Estimates for ideal, clean interfaces

With ML-estimated r2SCAN+rVV10, we obtain for a film of hexagonal Nb2GaC(0001) on hexagonal Sr(0001) a work of separation per unit area of 2.06 J m⁻².